A fitted model's guesses for real and hypothetical materials:

Formula, Theory, Free energy of solute segregation to grain boundaries [eV]
Pt host with La solute at T = 850 K, ML-DFT (r2SCAN), -1.36